{"compound": "NiTaBP metallic glass (atomic ratio Ni:Ta:B:P = 90:3:3:4)", "method": "ML-DFT-r2SCAN", "remark": "a learned potential made the glass; the modulus is about 15% above a fully relaxed glass's", "Young modulus [GPa]": 127}
{"compound": "NiCuO2", "space_group": "Pna21, no. 33", "system": "antisite Cu on the Ni sublattice, in the growth that favours it most", "method": "ML-r2SCAN with HSE06 band edges", "remark": "further charges may be stable", "formation energy (E_F = E_g/2) [eV]": 0.32}
{"compound": "Ca4GeP4", "space_group": "P42/nmc", "system": "interstitial F, in the growth that favours it most", "method": "ML-r2SCAN with HSE06 band edges", "remark": "further charges may be stable", "formation energy (E_F = E_g/2) [eV]": 1.56}
{"compound": "LiGaTiGeO6 (10-2)", "space_group": "P1, no. 1", "method": "ML-DFT-r2SCAN", "VBM depth below vacuum [eV]": 7.17}